Task: estimate the ML-r2SCAN result for HfCo2AlB [P4/mmm].
Answer: intensity reflection coefficient at 550 nm 45.1 %

Q: What does ML-r2SCAN give for ScPd4Pt [P-6]?
A: The intensity reflection coefficient at 550 nm is 56.1 %.

Task: estimate the ML-r2SCAN result for Ca14Al21Co5Ni8 [P3m1].
Answer: intensity reflection coefficient at 550 nm 52.8 %

Task: estimate the ML-r2SCAN result for Y6USiSn2Se5 [C2].
Answer: intensity reflection coefficient at 550 nm 33.4 %

Task: estimate the ML-r2SCAN result for SrCo2GeO [Pm].
Answer: intensity reflection coefficient at 550 nm 42.9 %

Q: What does ML-r2SCAN give for ScTi6 [R-3m]?
A: The intensity reflection coefficient at 550 nm is 57.2 %.

Task: estimate the ML-r2SCAN result for Ca6La9Al10Au12 [P63/mmc].
Answer: intensity reflection coefficient at 550 nm 57.9 %

Task: estimate the ML-r2SCAN result for Ca2In4Ga3Ni4AgSn2 [P-4m2].
Answer: intensity reflection coefficient at 550 nm 55.3 %

Q: What does ML-r2SCAN give for LaV4P3 [P4/mmm]?
A: The intensity reflection coefficient at 550 nm is 49.2 %.

Q: What does ML-r2SCAN give for SrZnNb6 [P4/mmm]?
A: The intensity reflection coefficient at 550 nm is 57.3 %.

Task: estimate the ML-r2SCAN result for La3RhGe3 [C2/m].
Answer: intensity reflection coefficient at 550 nm 45.9 %

Task: estimate the ML-r2SCAN result for Li2GeW3C2 [Pccm].
Answer: intensity reflection coefficient at 550 nm 48.5 %

Task: estimate the ML-r2SCAN result for Ca3YMg8 [R3m].
Answer: intensity reflection coefficient at 550 nm 65.6 %

Q: What does ML-r2SCAN give for BaLaHf2Si5Ni2 [Pmn21]?
A: The intensity reflection coefficient at 550 nm is 48.7 %.

Q: What does ML-r2SCAN give for Y3Co2Ag2Si4 [Immm]?
A: The intensity reflection coefficient at 550 nm is 41.8 %.

Q: What does ML-r2SCAN+rVV10 give for NpBi [P2/m]?
A: The intensity reflection coefficient at 550 nm is 41.4 %.

Q: What does ML-r2SCAN give for SrIr2Al3 [Cmcm]?
A: The intensity reflection coefficient at 550 nm is 48.6 %.

Task: estimate the ML-r2SCAN result for Sr2Mg3Zn [Cm].
Answer: intensity reflection coefficient at 550 nm 71.0 %

Task: estimate the ML-r2SCAN result for Sn3Se4 [R-3m].
Answer: intensity reflection coefficient at 550 nm 41.1 %

Task: estimate the ML-r2SCAN result for Li4Ti9Au18 [P21/c].
Answer: intensity reflection coefficient at 550 nm 52.0 %

Task: estimate the ML-r2SCAN result for Mg6Au5Sb [Immm].
Answer: intensity reflection coefficient at 550 nm 81.6 %

Q: What does ML-r2SCAN give for LaAlRh [P21/c]?
A: The intensity reflection coefficient at 550 nm is 49.4 %.

Task: estimate the ML-r2SCAN result for GePtY2 [Cmcm].
Answer: intensity reflection coefficient at 550 nm 48.3 %

Task: estimate the ML-r2SCAN result for Y4Mn3Ga15NiAg3 [P63/mmc].
Answer: intensity reflection coefficient at 550 nm 58.9 %

Task: estimate the ML-r2SCAN result for Ag6Ga8Sn [R-3].
Answer: intensity reflection coefficient at 550 nm 78.7 %

Q: What does ML-r2SCAN give for DyMgCo4 [F-43m]?
A: The intensity reflection coefficient at 550 nm is 61.9 %.

Q: What does ML-r2SCAN give for Ba2Rh3PdCd4 [P-4m2]?
A: The intensity reflection coefficient at 550 nm is 53.8 %.

Q: What does ML-r2SCAN+rVV10 give for Sr2GaBi2 [Cmc21]?
A: The intensity reflection coefficient at 550 nm is 42.5 %.

Q: What does ML-r2SCAN give for CsRbBaAg [P21/m]?
A: The intensity reflection coefficient at 550 nm is 44.8 %.

Task: estimate the ML-r2SCAN result for Ce3Y2ZnSn5Pt3 [P-3m1].
Answer: intensity reflection coefficient at 550 nm 48.5 %

Q: What does ML-r2SCAN+rVV10 give for Ba3RuAs4 [C2/c]?
A: The intensity reflection coefficient at 550 nm is 37.0 %.

Task: estimate the ML-r2SCAN result for Fe2HfSi [P4/mmm].
Answer: intensity reflection coefficient at 550 nm 49.5 %